Machine-learning estimates, not calculations

## YbSi$_{2}$(11-20) on TmAu(100)
ML-r2SCAN+rVV10 results
work of separation: 2.49 J/m²

## YSi(010) on cubic ZnS(111)B
ML-r2SCAN+rVV10 results
remark: this method failed a lab check: work of separation
work of separation: 1.53 J/m²

## Ca$_{4}$Sb$_{2}$O(001) on CdZnTe$_{2}$(100) [zincblende (110)]
ML-r2SCAN+rVV10 results
work of separation: 0.4 J/m²

## Cu$_{3}$Sn(021) on AcH$_{2}$(111)
ML-r2SCAN+rVV10 results
work of separation: 1.68 J/m²

## NiB(110) on CoB(110)
ML-r2SCAN+rVV10 results
work of separation: 4.8 J/m²

## NiSb(10-11) on BaHfN$_{2}$(001)
ML-r2SCAN+rVV10 results
remark: this method failed a lab check: work of separation
work of separation: 1.44 J/m²

## P63/mmc Ti2GaC(0001) on Fm-3m PtIn2(111)
ML-r2SCAN+rVV10 results
work of separation: 2.94 J/m²

## NiSi$_{2}$(111) on CaO(100)
ML-r2SCAN+rVV10 results
remark: this method failed a lab check: work of separation
work of separation: 1.08 J/m²

## Co(0001) coating on HfSi$_{2}$(101) (C49 type)
ML-r2SCAN+rVV10 results
remark: this method has passed no lab check, and failed one on pairs that react
work of separation: 3.82 J/m²

## RbHoS$_{2}$(0001) on ZnSe(111)A
ML-r2SCAN+rVV10 results
work of separation: 0.28 J/m²

## Nb$_{2}$AlC(0001) on NbAu$_{2}$(11-20)
ML-r2SCAN+rVV10 results
work of separation: 4.64 J/m²

## NbRu(111) on Cr$_{3}$C$_{2}$(001)
ML-r2SCAN+rVV10 results
work of separation: 4.59 J/m²

## Ce(001) on TaN-ended TaN(10−11) (tungsten carbide structure)
ML-r2SCAN+rVV10 results
remark: this method has passed no lab check, and failed one on pairs that react
work of separation: 3.44 J/m²

## NiAs(10-11) on IrO$_{2}$(101)
ML-r2SCAN+rVV10 results
work of separation: 2.05 J/m²

## SiO$_{2}$(101) (P4$_{1}$2$_{1}$2) on Ge$_{2}$Sb$_{2}$Te$_{5}$(0001)
ML-r2SCAN+rVV10 results
work of separation: 0.68 J/m²

## P4/mmm CoPt(100) on Aem2 Bi2TeO5(100)
ML-r2SCAN+rVV10 results
remark: this method failed a lab check: work of separation
work of separation: 1.23 J/m²

## LiAlSi(110) on SrS$_{2}$(001)
ML-r2SCAN+rVV10 results
work of separation: 1.93 J/m²

## MgB$_{4}$(001) on CaAl$_{4}$O$_{7}$(100)
ML-r2SCAN+rVV10 results
work of separation: 1.31 J/m²

## Pnma Sb2Se3(101) on F-43m InP(100)
ML-r2SCAN+rVV10 results
work of separation: 0.63 J/m²

## Mg(0001) coating on BaO-terminated BaSnO$_{3}$(001) (cubic perovskite type)
ML-r2SCAN+rVV10 results
remark: this method failed a lab check: a work of adhesion's change between two substrates
work of separation: 0.69 J/m²

## P6/mmm ThIr5(0001) on Pm-3m Ti3InN(111)
ML-r2SCAN+rVV10 results
work of separation: 6.11 J/m²

## Pd(111) coating on Si-terminated W$_{5}$Si$_{3}$(110) (W5Si3 type)
ML-r2SCAN+rVV10 results
remark: this method has passed no lab check, and failed one on pairs that react
work of separation: 4.22 J/m²

## PtCoO$_{2}$(0001) on ThN(100)
ML-r2SCAN+rVV10 results
work of separation: 5.2 J/m²

## Co$_{2}$MnAl(111) on RuGa$_{2}$(001)
ML-r2SCAN+rVV10 results
remark: this method failed a lab check: work of separation
work of separation: 3.64 J/m²

## Pm-3m PrMg(110) on R-3m Bi(01-12)
ML-r2SCAN+rVV10 results
work of separation: 1.56 J/m²

## P63/mmc Cr2AlC(0001) on P63/mmc Li3P(10-10)
ML-r2SCAN+rVV10 results
remark: this method failed a lab check: work of separation
work of separation: 2 J/m²

## Fd-3m HfW2(111) on Pnma LaCrO3(110)
ML-r2SCAN+rVV10 results
remark: this method failed a lab check: work of separation
work of separation: 3.29 J/m²

## Nb$_{3}$S$_{4}$(11-20) on LaH$_{2}$(111)
ML-r2SCAN+rVV10 results
work of separation: 1.48 J/m²

## RuO$_{2}$(100) on VH$_{2}$(111)
ML-r2SCAN+rVV10 results
work of separation: 3.02 J/m²

## Sc$_{5}$Si$_{3}$(10-10) on RbTbS$_{2}$(10-14)
ML-r2SCAN+rVV10 results
remark: this method failed a lab check: work of separation
work of separation: 1.39 J/m²

## P42/mnm MoO2(100) on P4/mmm MnPt(001)
ML-r2SCAN+rVV10 results
work of separation: 2.33 J/m²

## CoAl(110) on TaSi$_{2}$(0001)
ML-r2SCAN+rVV10 results
work of separation: 4.19 J/m²